In place of calculations or measurements, all entries below give a machine-learned model's estimate of what the named method would yield. Some random noise has been added.

ML-estimated HSE06 neutral complex binding energy for one Zn atom in an interstitial position adjacent to the Ag-on-Ge substitution in SiGe: 2.0 eV.
For substitutional Sn on the Si site immediately neighbouring Al substituting for Ge in SiGe (F-43m), the ML-estimated HSE06 neutral binding energy (referenced to the two isolated neutral defects, positive if pairing is favoured) is -0.1 eV.
The ML-estimated r2SCAN+rVV10 impurity-modified work of separation for an overlayer of Pd(001) on polar orthorhombic hafnia-type ZrO2(110) with F at a coverage of 3/4 ML at the buried interface (remark: this method failed a lab check: a work of adhesion's change between two substrates) is about 1.90 J/m².
Modelling Ba(110) on CuAl2-type Ta2Si(112) with an amount of S equivalent to 1.56 ML where the two meet (remark: not checked against measurements) with ML-estimated r2SCAN, one finds that the work of separation after relaxation is 1.2 J/m².
The short answer is that the ML-estimated r2SCAN+rVV10 relaxed work of adhesion for an overlayer of Sb(0001) on MnP-type NiSi(111) with O at an areal density of 9.7 nm^-2 at the buried interface (remark: this method has passed no lab check, and failed one on pairs that react) is 0.32 J/m².
The ML-estimated HSE06 functional places the pair binding energy (energy of the isolated neutral defects minus that of the neutral pair) for the nearest-neighbour pair of one P atom in place of a host O atom and the O vacancy in SnO2 (P42/mnm) at 1.79 eV.
The ML-estimated r2SCAN prediction for the segregation energy per atom (most stable interface position minus a position inside the semiconductor) of an extra Nb atom between lattice sites at an interface site in the K (bcc)/SiGe(110) stack (remark: an idealized interface) is about -2.1 eV.
The table lists the ML-estimated r2SCAN+rVV10 separation energy per unit area (after relaxation, impurity kept on the side that minimizes the energy) for Pd(111) bonded to IrO2(101) (rutile structure) with H at an areal density of 7.1 nm^-2 in between (remark: this method has passed no lab check, and failed one on pairs that react) as 1.8 J/m2.
Based on ML-estimated HSE06, the pairing energy (isolated neutral defects minus neutral pair, positive if bound) for a pair of adjacent defects in Ge (Fd-3m) comprising a substitutional Re atom and a single N interstitial is estimated at about 2.4 eV.
For the pair binding energy (neutral charge states, negative if unbound) for the nearest-neighbour configuration of Cd on a host lattice site and the B_Si substitutional defect in Si, the ML-estimated HSE06 value is about 0.4 eV.
The value we adopt for the ML-estimated HSE06 neutral-state binding energy of a pair of adjacent defects in monoclinic HfO2 comprising vanadium substituting for Hf and the Fe interstitial is 2.4 eV.
The ML-estimated r2SCAN functional places the interfacial segregation energy for substitutional Ga on the Si site located at the Si(110)/Mo3Ga boundary (remark: an idealized interface) at -0.84 eV.
If ML-estimated HSE06 is used for substitutional Bi as a nearest neighbour of the Y_Si substitutional defect in silicon, the resulting neutral complex binding energy is 2.03 eV.
For the Bi (arsenic type)/SiGe(001) heterointerface hosting the C_i defect (remark: an idealized interface), the best-site segregation energy (interface minus semiconductor interior) at the ML-estimated r2SCAN level of theory is about -0.5 eV.
ML-estimated HSE06 neutral-state binding energy for a pair of adjacent defects in quartz-type GeO2 comprising an extra S atom between lattice sites and the Fe-on-Ge substitution: 2.7 eV.
The ML-estimated r2SCAN number for the segregation energy (best interface site versus semiconductor bulk, negative values favour pile-up) of substitutional In on the Si site at the junction of Y5Ge3 and Si(001) (remark: an idealized interface) is -1.76 eV.
The ML-estimated r2SCAN number for the relaxed separation energy per unit area of Cd(0001) bonded to B-ended aluminium diboride-type AlB2(0001) with 3.7e14 atoms/cm² of S in between (remark: not checked against measurements) is 0.6 J/m2.
When the 1NN complex of Al substituting for Ga with Sc at an interstitial site in zinc-blende GaAs (remark: all defects neutral) is treated with ML-estimated HSE06, the pair binding energy is 0.6 eV.
